| Crystal | Theory | Bulk elastic modulus [GPa] |
|---|---|---|
| kotoite-type Co3(BO3)2 | ML-r²SCAN+U | 151 |